{"formula": "WTc2Sc3La6", "sg": "R-3m, No. 166", "xc": "ML-r2SCAN", "direction-averaged coefficient of linear thermal expansion (CLTE) at 300 K [×10⁻⁶ K⁻¹]": 9.5}
{"formula": "RaGe4O9", "sg": "P321", "xc": "ML-r2SCAN", "direction-averaged coefficient of linear thermal expansion (CLTE) at 300 K [×10⁻⁶ K⁻¹]": 5.3}
{"formula": "PtLu2N2", "sg": "I4/mmm, No. 139", "xc": "ML-r²SCAN, quasi-harmonic to first order", "r²SCAN orientation-averaged coefficient of linear thermal expansion at 300 K [×10⁻⁶ K⁻¹]": 7.6}
{"formula": "W3Ni", "sg": "C2", "xc": "ML-r²SCAN, quasi-harmonic to first order", "r²SCAN orientation-averaged coefficient of linear thermal expansion at 300 K [×10⁻⁶ K⁻¹]": 5.8}
{"formula": "BaSi", "sg": "Cmcm", "xc": "ML-r2SCAN", "direction-averaged coefficient of linear thermal expansion (CLTE) at 300 K [×10⁻⁶ K⁻¹]": 14.6}
{"formula": "MnCrSnGeRh3O11", "sg": "P2_1, No. 4", "xc": "ML-r²SCAN, quasi-harmonic to first order", "r²SCAN orientation-averaged coefficient of linear thermal expansion at 300 K [×10⁻⁶ K⁻¹]": 5.6}
{"formula": "Al2CuU", "sg": "Cmcm, No. 63", "xc": "ML-r²SCAN, quasi-harmonic to first order", "r²SCAN orientation-averaged coefficient of linear thermal expansion at 300 K [×10⁻⁶ K⁻¹]": 12.2}
{"formula": "ScC", "sg": "Fm-3m, No. 225", "xc": "ML-r2SCAN", "direction-averaged coefficient of linear thermal expansion (CLTE) at 300 K [×10⁻⁶ K⁻¹]": 7.8}
{"formula": "MgSr4Ba4", "sg": "I4/m, No. 87", "xc": "ML-r²SCAN, quasi-harmonic to first order", "r²SCAN orientation-averaged coefficient of linear thermal expansion at 300 K [×10⁻⁶ K⁻¹]": 20.2}
{"formula": "RbN3", "sg": "I4/mcm, No. 140", "xc": "ML-r²SCAN, quasi-harmonic to first order", "r²SCAN orientation-averaged coefficient of linear thermal expansion at 300 K [×10⁻⁶ K⁻¹]": 39.4}
{"formula": "TlZr4N3", "sg": "Pm-3m, No. 221", "xc": "ML-r²SCAN, quasi-harmonic to first order", "r²SCAN orientation-averaged coefficient of linear thermal expansion at 300 K [×10⁻⁶ K⁻¹]": 7.8}
{"formula": "BaYCuSi3", "sg": "Fmmm", "xc": "ML-r2SCAN", "direction-averaged coefficient of linear thermal expansion (CLTE) at 300 K [×10⁻⁶ K⁻¹]": 11.9}
{"formula": "RbK3PO3N", "sg": "P213", "xc": "ML-r²SCAN, quasi-harmonic to first order", "r²SCAN orientation-averaged coefficient of linear thermal expansion at 300 K [×10⁻⁶ K⁻¹]": 25.5}
{"formula": "CaCN2", "sg": "R-3m, No. 166", "xc": "ML-r²SCAN, quasi-harmonic to first order", "r²SCAN orientation-averaged coefficient of linear thermal expansion at 300 K [×10⁻⁶ K⁻¹]": 9.5}
{"formula": "Cu2Sc3NpNa4S9", "sg": "Pma2, No. 28", "xc": "ML-r²SCAN, quasi-harmonic to first order", "r²SCAN orientation-averaged coefficient of linear thermal expansion at 300 K [×10⁻⁶ K⁻¹]": 16.9}
{"formula": "Hf3As2", "sg": "P4/mbm, No. 127", "xc": "ML-r2SCAN", "direction-averaged coefficient of linear thermal expansion (CLTE) at 300 K [×10⁻⁶ K⁻¹]": 8.6}
{"formula": "Zn3N2", "sg": "I4/mmm, No. 139", "xc": "ML-r2SCAN", "direction-averaged coefficient of linear thermal expansion (CLTE) at 300 K [×10⁻⁶ K⁻¹]": 12.2}
{"formula": "GaBeAgS3", "sg": "Cm, No. 8", "xc": "ML-r2SCAN", "direction-averaged coefficient of linear thermal expansion (CLTE) at 300 K [×10⁻⁶ K⁻¹]": 7.8}
{"formula": "Al7InN8", "sg": "Pmn2_1, No. 31", "xc": "ML-r2SCAN", "direction-averaged coefficient of linear thermal expansion (CLTE) at 300 K [×10⁻⁶ K⁻¹]": 3.2}
{"formula": "In3Cr2Ba4B3O17", "sg": "Cmc2_1, No. 36", "xc": "ML-r²SCAN, quasi-harmonic to first order", "r²SCAN orientation-averaged coefficient of linear thermal expansion at 300 K [×10⁻⁶ K⁻¹]": 8.3}
{"formula": "FeLiRbF5", "sg": "P1, No. 1", "xc": "ML-r²SCAN, quasi-harmonic to first order", "r²SCAN orientation-averaged coefficient of linear thermal expansion at 300 K [×10⁻⁶ K⁻¹]": 31.3}
{"formula": "GaMn3Zr2", "sg": "P6_3/mmc, No. 194", "xc": "ML-r²SCAN, quasi-harmonic to first order", "r²SCAN orientation-averaged coefficient of linear thermal expansion at 300 K [×10⁻⁶ K⁻¹]": 11.6}
{"formula": "Al4Y2Sr6O15", "sg": "C2, No. 5", "xc": "ML-r²SCAN, quasi-harmonic to first order", "r²SCAN orientation-averaged coefficient of linear thermal expansion at 300 K [×10⁻⁶ K⁻¹]": 9.8}
{"formula": "RbP4N7", "sg": "Pnma, No. 62", "xc": "ML-r²SCAN, quasi-harmonic to first order", "r²SCAN orientation-averaged coefficient of linear thermal expansion at 300 K [×10⁻⁶ K⁻¹]": 4.7}